Estimates, from a fitted model

For each compound: ML-estimated enthalpy of formation from the elements [eV per atom]; ML-estimated elastic modulus E [GPa]; ML-estimated thermal conductivity κ [W/(cm K)]
CsNaO: -1.3 31.7 0.0118
sodium permanganate: -1.4 29.1 0.0272
CaTe8Mo6: -0.45 59 0.0156
titanium iron germanide TiFe2Ge: -0.46 320 0.196
KHCl2: -1.5 20.2 0.0174
Na3B2Br9: -1.2 11.3 0.0062
intermetallic Cr5Ni3: -0.01 230 0.076
cesium tantalum chloride Cs3TaCl8: -2.0 13.6 0.00500
rubidium platinum iodide Rb2PtI4: -1.1 13.7 0.0067
intermetallic NiRh3: 0.00 316 0.95
niobium arsenide Nb5As4: -0.66 194 0.079
gallium fluoride GaF2: -2.6 43.1 0.0368
C3Se7: 0.55 10.3 0.0349
KNdNi3Se5: -0.9 55 0.0143
Te2N3Cl17: -0.19 11.6 0.0095
NbO3: -2.6 151 0.0403
intermetallic CeSn: -0.8 78 0.052
Ni2RhRu: 0.02 288 0.70
CaZnC2O6: -2.1 112 0.0311
MgH6MoO7: -1.5 43.8 0.0174
scandium bromide: -2.0 25.9 0.0170
PbS0.45Se0.55: -0.49 70 0.0141
cobalt telluride Co3Te4: -0.19 98 0.0262
K3Ta4Re3O22: -2.4 113 0.0230
Sr7CSe2S7: -2.0 58 0.0111
intermetallic Nd2FeCu: -0.07 42.7 0.070
mercury phosphide Hg2P3: -0.05 59 0.0157
intermetallic TbEuHg3: -0.58 59 0.166
intermetallic HfAl0.4Zn2.6: -0.33 152 0.282
W6Br2O11: -1.8 125 0.085
intermetallic GdCr4Al8: -0.26 174 0.083
intermetallic LaV5: 0.09 79 0.059